the Hf (0001)–1L-MoSe2 interface was studied in ML-r²SCAN+rVV10 with HSE06 band edges (remark: this method failed a lab check), where its barrier height Φ_Bn equals 0.8 eV.
monolayer Sb2Te3 on Co(10-10) was studied in ML-r²SCAN+rVV10 with HSE06 band edges (remark: this method failed a lab check), where its barrier height Φ_Bn equals -0.3 eV.
monolayer SnO on CoSi2(111) was studied in ML-r²SCAN+rVV10 with HSE06 band edges (remark: this method failed a lab check), where its barrier height Φ_Bn equals 1.6 eV.
the Ru (10-11)–1L-WSSe (Se side down) interface was studied in ML-r²SCAN+rVV10 with HSE06 band edges (remark: this method failed a lab check), where its barrier height Φ_Bn equals 1.0 eV.
Within ML-r²SCAN+rVV10 with HSE06 band edges, the VS2–1L-SnO interface (remark: this method failed a lab check) is found to have a barrier height Φ_Bn of 3.0 eV.
the ZrN (100)–1L-SnSe interface was studied in ML-r²SCAN+rVV10 with HSE06 band edges (remark: this method failed a lab check), where its barrier height Φ_Bn equals 0.2 eV.
Within ML-r²SCAN+rVV10 with HSE06 band edges, the Ag (100)–1L-WS2 interface (remark: this method failed a lab check) is found to have a barrier height Φ_Bn of 0.5 eV.
the MoSi2 (110)–1L-PtSe2 interface was studied in ML-r²SCAN+rVV10 with HSE06 band edges (remark: this method failed a lab check), where its barrier height Φ_Bn equals 0.8 eV.
Within ML-r²SCAN+rVV10 with HSE06 band edges, the Sc (0001)–1L-MoSSe (S side down) interface (remark: this method failed a lab check) is found to have a barrier height Φ_Bn of 0.6 eV.
Within ML-r²SCAN+rVV10 with HSE06 band edges, monolayer ZrSe3 on Al(111) (remark: this method failed a lab check) is found to have a barrier height Φ_Bn of 0.3 eV.
Within ML-r²SCAN+rVV10 with HSE06 band edges, the Cu3Au (111)–1L-SnO interface (remark: this method failed a lab check) is found to have a barrier height Φ_Bn of 1.5 eV.
Within ML-r²SCAN+rVV10 with HSE06 band edges, the RhTe2–1L-MoS2 interface (remark: this method failed a lab check) is found to have a barrier height Φ_Bn of 0.8 eV.
Within ML-r²SCAN+rVV10 with HSE06 band edges, the In (001)–1L-α-In2Se3 (tetrahedral In down) interface (remark: this method failed a lab check) is found to have a barrier height Φ_Bn of 0.2 eV.
Within ML-r²SCAN+rVV10 with HSE06 band edges, monolayer InSe on 1T-TaSe2 (remark: this method failed a lab check) is found to have a barrier height Φ_Bn of 0.8 eV.
monolayer Sb2Te3 on W(111) was studied in ML-r²SCAN+rVV10 with HSE06 band edges (remark: this method failed a lab check), where its barrier height Φ_Bn equals -0.1 eV.
the Tl (10-10)–1L-PbI2 interface was studied in ML-r²SCAN+rVV10 with HSE06 band edges (remark: this method failed a lab check), where its barrier height Φ_Bn equals -0.4 eV.